Output of a DFT surrogate for real and hypothetical materials (not first-principles results)

β-Al0.75Ga1.25O3/β-AlIn0.5Ga0.5O3 on β-AlGaO3(001) was studied in an ML model of a dielectric-dependent hybrid + SOC (remark: this method failed a lab check), where its VBO (first layer relative to the second layer) equals -0.22 eV.
Within ML-r2SCAN+rVV10, GeNbTe4 (space group Cmc21) is found to have an estimated bandgap energy of 0.00 eV.
Within ML-r2SCAN+rVV10 on a learned potential's paths, migration of the Co vacancy in cobalt(II) oxide (space group P4/nmm) (ion charge: 2, path: the easiest) is found to have a barrier height for migration of 0.91 eV.
Within ML-HSE06 + SOC, the InP–ZnS1−xTex (x = 0.5625) heterointerface (substrate: Al0.125Ga0.875Sb(001)) (remark: this method failed a lab check) is found to have a CBO (second layer relative to the first layer) of 0.61 eV.
CoNiV2(112) (space group I4/mmm) was studied in ML-DFT-r2SCAN, where its vacuum work function equals 4.69 eV.
Within ML-DFT-HSE06, the (100) surface of Sr3Lu3ZrScO11 (space group Cmc21) (from the bulk band edges) is found to have an ionization potential of 5.45 eV.
Within ML-DFT-r2SCAN, amorphous Ni76Mn15Ba9 (remark: a learned potential made the glass) is found to have a dens. of 7.61 g/cm³.
Within ML-r2SCAN+rVV10, a CuZn (110)/SrF2 (111) stack (remark: this method failed a lab check) is found to have a W_sep of 0.40 J/m².
ZrTi4Zn (space group P4/mmm) was studied in ML-DFT-r2SCAN, where its ρ(300 K) equals 73 uOhm cm.
a Co (0001)/corundum-structured In2O3 (0001) stack was studied in ML-r2SCAN+rVV10 with HSE06 band edges, where its n-type Schottky barrier height equals -0.25 eV.
Within ML-r2SCAN0, O6TiZr2 (space group P42/mnm) is found to have a static dielectric constant κ of 63.4.
GaO3Si(001) (space group P21) (from the bulk band edges) was studied in ML-DFT-r2SCAN, where its ionization potential equals 6.26 eV.
Ge3O9PbRb2 (space group P63/m) was studied in ML-DFT-r2SCAN, where its estimated bandgap energy equals 2.64 eV.
F_O in spodumene (AlLiO6Si2) (at the defect's most favorable μ limit) was studied in ML-r2SCAN with HSE06 band edges (remark: further charges may be stable), where its ΔHf (EF = E_VBM + Eg/2) equals 0.42 eV.
Within ML-r2SCAN on a learned potential's paths, Ga interstitial migration in CaGa10La2 (space group I4/mmm) (path: the easiest) is found to have a barrier height for migration of 0.42 eV.
Within ML-r2SCAN, quasi-harmonic to first order, Sc4TeSO10 (space group C2) is found to have a r²SCAN orientation-averaged coefficient of linear thermal expansion at room temperature of 6.4 ppm/K.
Va_Cu in Cu2HfTe3 (space group C2/m) was studied in ML-DFT-HSE06 (remark: further charges may be stable), where its (0/-) level relative to the valence band maximum equals 0.01 eV.
bismuth oxyselenide(101) (space group Pnnm) (from the bulk band edges) was studied in ML-DFT-r2SCAN, where its ionization potential equals 4.59 eV.
Within ML-r2SCAN+rVV10, trigonal CaMg2As2 (0001) covered by trigonal CaMg2N2 (0001) (remark: this method failed a lab check) is found to have a W_sep of 1.12 J/m².
CoScZrO5 (space group P21/c) was studied in ML-r2SCAN+U and HSE06, where its static dielectric constant κ equals 18.9.
a Sb (0001) contact to single-layer ZrNCl was studied in ML-r2SCAN+rVV10, where its rigid work of separation equals 0.20 J/m².
Within ML-DFT-r2SCAN, Be7MgO8 (space group Cm) (remark: without LO-TO splitting) is found to have a maximum zone-center phonon frequency (no LO-TO splitting) of 920 cm⁻¹.
Within ML-DFT-r2SCAN, Co8Ni5U3 (space group P4/mmm) is found to have an estimated bandgap energy of 0.00 eV.
The (0001) surface of Sc2In2O (space group R-3m) was studied in ML-RPBE, where its CO adsorption energy (RPBE) equals -0.11 eV.